LaYO3/LaAl0.25In0.75O3 on SrZr0.25Hf0.75O3(001)
functional: an ML model of a dielectric-dependent hybrid with spin–orbit coupling
remark: this method failed a lab check
band offset CBM(second layer) − CBM(first layer): -1.5 eV

β-Al1.5In0.25Ga0.25O3/β-AlIn0.25Ga0.75O3 on β-AlGaO3(010)
functional: an ML model of a dielectric-dependent hybrid with spin–orbit coupling
remark: this method failed a lab check
band offset CBM(second layer) − CBM(first layer): -0.4 eV

CaxPb1−xTiO3 (x = 0.5)/YScO3 heterojunction, (001) orientation, at the in-plane lattice constant of SrTiO3
functional: an ML model of a dielectric-dependent hybrid with spin–orbit coupling
remark: this method failed a lab check
band offset CBM(second layer) − CBM(first layer): 3.2 eV

AgNbO3/LaAlO3 heterojunction, (001) orientation, at the in-plane lattice constant of NaSbO3
functional: an ML model of a dielectric-dependent hybrid with spin–orbit coupling
remark: this method failed a lab check
band offset CBM(second layer) − CBM(first layer): 2.5 eV

β-AlGaO3/β-AlInxGa1−xO3 (x = 0.5) heterojunction, (−201) orientation, at the in-plane lattice constant of β-Lu2O3
functional: an ML model of a dielectric-dependent hybrid with spin–orbit coupling
remark: this method failed a lab check
band offset CBM(second layer) − CBM(first layer): -0.5 eV

SrHfxTi1−xO3 (x = 0.75)/NaSbO3 heterojunction, (001) orientation, at the in-plane lattice constant of NaV0.75Sb0.25O3
functional: an ML model of a dielectric-dependent hybrid with spin–orbit coupling
remark: this method failed a lab check
band offset CBM(second layer) − CBM(first layer): -2.0 eV

BaHf0.5Ti0.5O3/BaHf0.5Sn0.5O3 on LaScO3(001)
functional: an ML model of a dielectric-dependent hybrid with spin–orbit coupling
remark: this method failed a lab check
band offset CBM(second layer) − CBM(first layer): 2.2 eV

β-Al0.5In0.5GaO3/β-Al1.25Ga0.75O3 on β-Ga2O3(001)
functional: an ML model of a dielectric-dependent hybrid with spin–orbit coupling
remark: this method failed a lab check
band offset CBM(second layer) − CBM(first layer): 1.1 eV